compound, space group, case, theory, remark, result
KTl2UBr8, P2/m, -, ML-r2SCAN+rVV10, -, hole mass 1.75 m_e
GaAl3Sb4, "Pmn21, #31", "(1 1 0)-oriented surface, from the bulk band edges", ML-HSE, -, ionization potential 4.96 eV
Sb2SiS5, "I4mm, #107", -, ML-r2SCAN and r2SCAN+rVV10, -, static dielectric constant 18.2
"amorphous As–Te–Se (22 at.% As, 13 at.% Te and 65 at.% Se)", -, -, an ML model of a learned potential, -, density 4.46 g/cm³
AgScP2O7, "P21/c, #14", -, ML-HSE, -, predicted band gap 5.32 eV
"Mg0.0625Zn0.9375Te/Al0.8125In0.1875Sb heterojunction, (110) orientation, at the in-plane lattice constant of GaSb", -, -, ML-HSE06 + spin-orbit coupling, this method failed a lab check, electron barrier from the first layer into the second -0.12 eV
Ta(110) (Im-3m)/SiC(110) (F-43m), -, -, ML-r2SCAN+rVV10 with HSE06 band edges, this method failed a lab check, electron barrier 0.42 eV
PtGe(001) (Pnma)/ZnV2O6(201) (C2/m), -, -, ML-r2SCAN+rVV10 with HSE06 band edges, this method failed a lab check, electron barrier 0.48 eV
"ZrCr2 on top of Si(111), with interfacial Ga", -, -, ML-r²SCAN, -, interface energy -0.23 J/m²
NbSnS, "P21/m, #11", -, ML-r2SCAN+rVV10, -, predicted band gap 0.00 eV
"I-42d CuAlS2(110) on Fm-3m RbH(110), fit 3", -, -, ML-r2SCAN+rVV10 with HSE06 band edges, -, valence offset (film less substrate) 0.48 eV
amorphous P62Te28Se10, -, -, ML-r²SCAN, a learned potential made the glass, static dielectric constant 19.7
BiCrO4, I41md, -, ML-r2SCAN+U, -, formation energy -1.59 eV/atom
ZnAs2, "P21/c, #14", "(1 1 0)-oriented surface, from the bulk band edges", ML-r²SCAN, -, ionization potential 4.57 eV
CoAsTe, "Pmn21, #31", -, ML-r2SCAN+rVV10, -, plasma frequency 1.82 eV
Sr3Ga3N5, "P63/mmc, #194", -, ML-HSE, -, electronic permittivity 5.30